# Properties predicted by machine learning for materials that may not exist (not first-principles results)

Compound & Symmetry & System & Method & Remark & Result \\
\hline
ZnCdI4 & #218 & - & ML-r2SCAN+rVV10 & - & shear elastic modulus 5.6 GPa \\
amorphous W51Mg29Ga13Zn7 oxide & - & - & ML-r2SCAN+rVV10 & a learned potential made the glass & elastic modulus (E) 56 GPa \\
SnLi4As4P6 & #160 & - & ML-r²SCAN & - & shear elastic modulus 21.4 GPa \\
t-ZrO2 & - & O-site F (F(O)) & ML-r2SCAN with HSE06 band edges & further charges may be stable & (+/0) charge transition level above the VBM 5.35 eV \\
WTaK2Cs2I4Br8 & #129 & - & ML-r2SCAN+rVV10 & - & E_form -1.29 eV per atom \\
SrSi7P10 & P1 & Na on Sr's site & ML-HSE & further charges may be stable & (+/0) charge transition level above the VBM 0.26 eV \\
Ru2CaSi & #194 & - & ML-r2SCAN, quasi-harmonic to first order & - & r²SCAN orientation-averaged coefficient of linear thermal expansion at 300 K 8.8 ppm/K \\
amorphous Hf0.71In0.29O1.855 & - & - & ML-r2SCAN+rVV10 & a learned potential made the glass & formation energy per atom -3.21 eV per atom \\